Machine-learning estimates, not calculations

When tetragonal TiAl<sub>3</sub> (112) grown on orthorhombic HfSi (210) is calculated with surrogate r²SCAN+rVV10, the work of separation is 3.06 J/m². When trigonal TiSe<sub>2</sub> (0001) grown on hexagonal TaSi<sub>2</sub> (10-11) is calculated with surrogate r²SCAN+rVV10, the work of separation is 0.9 J/m². When cubic VH<sub>2</sub> (111) grown on orthorhombic CaNb<sub>2</sub>O<sub>4</sub> (010) is calculated with surrogate r²SCAN+rVV10 (remark: this method failed a lab check: work of separation), the work of separation is 1.12 J/m². When Ir(111) on YPO4(100) (zircon structure) is calculated with surrogate r²SCAN+rVV10 (remark: this method failed a lab check: a work of adhesion's change between two substrates), the work of separation is 0.84 J/m².